Estimates for ideal, clean interfaces

ML-estimated r²SCAN+rVV10 gives a film of lead chloride (100) on silver bromide (100) a work per unit area to separate the interface into two free surfaces of 0.32 J m⁻².

ML-estimated r²SCAN+rVV10 gives a film of tin (110) on rhodium silicide (111) a work per unit area to separate the interface into two free surfaces of 2.42 J m⁻².

ML-estimated r²SCAN+rVV10 gives a film of Pt$_{6}$Si$_{5}$ (001) on Cu$_{3}$AsS$_{4}$ (010) (remark: this method failed a lab check: work of separation) a work per unit area to separate the interface into two free surfaces of 1.66 J m⁻².

ML-estimated r²SCAN+rVV10 predicts that a film of CuAl (001) on scandium trialuminide (110) has a work per unit area to separate the interface into two free surfaces of 3.18 J m⁻².

ML-estimated r²SCAN+rVV10 gives a film of rhombohedral lanthanum aluminate (10$\bar{1}$4) on NbRuSb (110) a work per unit area to separate the interface into two free surfaces of 1.44 J m⁻².

ML-estimated r²SCAN+rVV10 predicts that a film of platinum silicide (100) on iron (100) has a work per unit area to separate the interface into two free surfaces of 3.96 J m⁻².

ML-estimated r²SCAN+rVV10 gives Pm-3m VTc(110) on P63mc MgTe(11-20) (remark: this method failed a lab check: work of separation) a work per unit area to separate the interface into two free surfaces of 1.54 J m⁻².

ML-estimated r²SCAN+rVV10 predicts that the magnesium fluoride (101) (rutile structure)–lead (001) interface (remark: this method failed a lab check: a work of adhesion's change between two substrates) has a reversible work per unit area to separate the interface into two free surfaces of 0.29 J m⁻².